At the ML-r²SCAN+rVV10 level, AuGeSSe (space group Cc, monoclinic) (at a temperature of 300 K) shows a lattice thermal conductivity κ<sub>pure</sub> of isotopically pure material of 0.94 W m-1 K-1.

According to ML-DFT-r2SCAN, O<sub>12</sub>Pb<sub>6</sub>SiTi<sub>2</sub> (space group P2, monoclinic) (at a temperature of 300 K) has a lattice thermal conductivity κ<sub>pure</sub> of isotopically pure material of 1.01 W m-1 K-1.

At the ML-DFT-r2SCAN level, lanthanum phosphate (space group Cmcm, orthorhombic) (at a temperature of 300 K) shows a lattice thermal conductivity κ<sub>pure</sub> of isotopically pure material of 3.8 W m-1 K-1.

According to ML-DFT-r2SCAN, LaNb<sub>3</sub>O<sub>6</sub> (space group P6<sub>3</sub>22, hexagonal) has a κ<sub>L</sub> (avg., isotopically pure, 300 K, r2SCAN-BTE) of 21.5 W m-1 K-1.